Predictions of a model fitted to DFT for possibly hypothetical materials.

Crystal, Theory, Remark, ΔEf [eV/atom]
"melt-quenched amorphous Si-Y-O-N (cation ratio Si:Y = 79:21, N/(N+O) = 0.28)", ML-r²SCAN, a learned potential made the glass, -2.5